Learned estimates of DFT results for materials that may not exist:

Calculations on non-crystalline Si0.34Te0.66 with an ML model of a learned potential yield a density of 4.22 g/cm^3. Calculations on LaGaO3(100) (Pnma) contacted by TaN(10-11) (P-62m) with ML-r2SCAN+rVV10 with HSE06 band edges (remark: this method failed a lab check) yield an n-SBH of 1.49 eV. Calculations on AlGaN2(100) (Pmc21) [wurtzite (11-20)] contacted by Pt2Ge3(100) (Pnma) with ML-r2SCAN+rVV10 with HSE06 band edges (remark: this method failed a lab check) yield an n-SBH of 2.10 eV. With ML-r2SCAN+rVV10, we obtain for NiZn3 [P63/mmc] a heat of formation of -0.16 eV/atom. Calculations on LaNi3 on a Ga2AsP(001) substrate with ML-r2SCAN with HSE06 band edges (remark: this method failed a lab check) yield an n-SBH of 0.79 eV. With ML-DFT-r2SCAN, we obtain for non-crystalline Ca0.49Si0.44B0.07O1.475 (remark: a learned potential made the glass) a dielectric constant κ (static) of 8.6. With ML-r2SCAN+D3, we obtain for non-crystalline Ga0.09Ge0.23Si0.28Te0.33Se0.07 (remark: a learned potential made the glass) a predicted E_g excluding tail states of 1.25 eV. With ML-r2SCAN+rVV10 with HSE06 band edges, we obtain for the In(101)/1L-HfS2 contact (remark: this method failed a lab check) an n-SBH of 0.24 eV. With ML-HSE06 with spin–orbit coupling, we obtain for In0.8125Al0.1875As0.1875P0.8125/ZnS0.25Te0.75 on InP(001) (remark: this method failed a lab check) a conduction band offset ΔE_c (positive if lower in In0.8125Al0.1875As0.1875P0.8125) of 0.54 eV. With ML-r2SCAN, quasi-harmonic to first order, we obtain for Ti8GeSi7 [P-1] an average linear CTE at 300 K (r2SCAN) of 8.3 ppm/K. Calculations on Al0.9375Ga0.0625As0.125P0.875/In0.75Al0.25P on GaAs(001) with ML-HSE06 with spin–orbit coupling (remark: this method failed a lab check) yield a valence band offset ΔE_v (positive if lower in In0.75Al0.25P) of -0.27 eV. Calculations on NiRh2O4 (nickel rhodite) [Ima2] with ML-DFT-HSE06 yield a predicted E_gap of 1.93 eV. Calculations on a-Al2O3 covered by Ca3Ru with ML-DFT-r2SCAN (remark: a learned potential made the glass) yield a rigid work of separation of 2.49 J/m². Calculations on Sc4Ti9Ga9SbAsIr2 [Pmc21] with ML-DFT-r2SCAN yield an incompressibility of 123 GPa. Calculations on TlCa3TiNb3O14 [P-1] with ML-DFT-r2SCAN yield a high-frequency dielectric constant ε_∞ (r2SCAN) of 5.15. Calculations on non-crystalline Ta0.68Nb0.2La0.12O2.38 with ML-r2SCAN with HSE06's shift (remark: a learned potential made the glass; this method failed a lab check) yield a predicted Tauc optical gap of 4.49 eV. Calculations on the In0.0625Al0.125Ga0.8125As/InxAl1−xP (x = 0.75) interface, (001) orientation, at the in-plane lattice constant of In0.1875Ga0.8125As with ML-HSE06 with spin–orbit coupling (remark: this method failed a lab check) yield a conduction band offset ΔE_c (positive if lower in In0.0625Al0.125Ga0.8125As) of 0.25 eV. With ML-r2SCAN with HSE06 band edges, we obtain for the Nb self-interstitial in YNbO4 (yttrium orthoniobate) [C2/c] (remark: further charges may be stable) a (-/0) defect level above the top of the valence band of 4.29 eV. Calculations on trirutile-type LiV2F6 with ML-DFT-HSE06 yield a predicted E_gap of 0.04 eV. Calculations on a (130) slab of Nb3NiC [Cmcm] with ML-RPBE yield a RPBE adsorption energy of H of -0.98 eV. Calculations on K(110) on CaF2(111) (fluorite structure) with ML-r2SCAN+rVV10 with HSE06 band edges yield an n-SBH of 1.55 eV. Calculations on Ho2O2Te (holmium oxide telluride) [C2/c] with ML-DFT-r2SCAN yield an elastic shear modulus of 40.8 GPa. Calculations on amorphous Al56Zr31Ca13 oxide with ML-r2SCAN+rVV10 (remark: a learned potential made the glass) yield an energy of formation of -3.39 eV/atom. Calculations on the (100) surface of InSmP2 [Pna21] with ML-DFT-r2SCAN yield a specific surface energy of 0.69 J/m².